Estimates for ideal, clean interfaces

{"compound": "orthorhombic CaH2(011)/trigonal La2O2S(01-11) interface", "method": "surrogate r2SCAN+rVV10", "work of separation per unit area [J m-2]": 0.81}
{"compound": "FeB-type ZrGe(001)/cubic VN(100) interface", "method": "surrogate r2SCAN+rVV10", "work of separation per unit area [J m-2]": 1.69}
{"compound": "L12 VIr3(100)/perovskite CaSnO3(001) interface", "method": "surrogate r2SCAN+rVV10", "remark": "this method failed a lab check: work of separation", "work of separation per unit area [J m-2]": 3.38}
{"compound": "TiAl(101)/CaCO3(10−14)", "method": "surrogate r2SCAN+rVV10", "remark": "this method failed a lab check: a work of adhesion's change between two substrates", "interface separation energy [J m-2]": 0.96}
{"compound": "zinc-blende AlSb(111)A/rhombohedral GeSb2Te4(0001) interface", "method": "surrogate r2SCAN+rVV10", "work of separation per unit area [J m-2]": 0.49}
{"compound": "CuZn(110)/BaO(110)", "method": "surrogate r2SCAN+rVV10", "remark": "this method failed a lab check: a work of adhesion's change between two substrates", "interface separation energy [J m-2]": 1.43}
{"compound": "P4/nmm LaOBr(001) on Cmc21 BaMgF4(010)", "method": "surrogate r2SCAN+rVV10", "work of separation per unit area [J m-2]": 0.36}
{"compound": "cubic C(111)/cubic SrS(100) interface", "method": "surrogate r2SCAN+rVV10", "work of separation per unit area [J m-2]": 0.97}
{"compound": "tetragonal TaP(001)/tetragonal BaHfN2(001) interface", "method": "surrogate r2SCAN+rVV10", "remark": "this method failed a lab check: work of separation", "work of separation per unit area [J m-2]": 1.66}
{"compound": "P63/mmc Ru2B3(10-12) on P4mm BaTiO3(100)", "method": "surrogate r2SCAN+rVV10", "remark": "this method failed a lab check: work of separation", "work of separation per unit area [J m-2]": 2.47}
{"compound": "hexagonal Mg(0001)/cubic YH2(111) interface", "method": "surrogate r2SCAN+rVV10", "work of separation per unit area [J m-2]": 1.13}
{"compound": "tetragonal TiSb2(110)/orthorhombic ZrSi(001) interface", "method": "surrogate r2SCAN+rVV10", "work of separation per unit area [J m-2]": 2.11}
{"compound": "cubic LaS(100)/hexagonal Sr(10-11) interface", "method": "surrogate r2SCAN+rVV10", "work of separation per unit area [J m-2]": 0.89}
{"compound": "Mn5Si3-type Y5Si3(0001)/hexagonal CaIn2P2(0001) interface", "method": "surrogate r2SCAN+rVV10", "remark": "this method failed a lab check: work of separation", "work of separation per unit area [J m-2]": 2.28}
{"compound": "Pnma Co2Si(001) on P4/mbm KAlF4(001)", "method": "surrogate r2SCAN+rVV10", "remark": "this method failed a lab check: work of separation", "work of separation per unit area [J m-2]": 0.25}
{"compound": "Fm-3m Cu(111) on R-3m AgInO2(01-12)", "method": "surrogate r2SCAN+rVV10", "remark": "this method failed a lab check: work of separation", "work of separation per unit area [J m-2]": 1.51}
{"compound": "fluorite-type NiSi2(110)/tetragonal Y2BiO2(001) interface", "method": "surrogate r2SCAN+rVV10", "work of separation per unit area [J m-2]": 2.6}
{"compound": "orthorhombic VB(010)/cubic PbSe(110) interface", "method": "surrogate r2SCAN+rVV10", "remark": "this method failed a lab check: work of separation", "work of separation per unit area [J m-2]": 2.09}
{"compound": "CsCl-type PrCd(111)/cubic YIr2(111) interface", "method": "surrogate r2SCAN+rVV10", "work of separation per unit area [J m-2]": 4.06}
{"compound": "CrB-type NiB(111)/hexagonal NdGa2(0001) interface", "method": "surrogate r2SCAN+rVV10", "work of separation per unit area [J m-2]": 3.23}
{"compound": "Im-3m Li(100) on Pm-3m Ba3SnO(100)", "method": "surrogate r2SCAN+rVV10", "work of separation per unit area [J m-2]": 1.08}
{"compound": "P63/mmc Hf(10-10) on Pnma NiSi(111)", "method": "surrogate r2SCAN+rVV10", "work of separation per unit area [J m-2]": 4.27}
{"compound": "orthorhombic Ni3B(001)/body-centered tetragonal In(110) interface", "method": "surrogate r2SCAN+rVV10", "work of separation per unit area [J m-2]": 2.85}
{"compound": "orthorhombic FeAl3Si2(110)/monoclinic Te2O5(10-1) interface", "method": "surrogate r2SCAN+rVV10", "remark": "this method failed a lab check: work of separation", "work of separation per unit area [J m-2]": 3.2}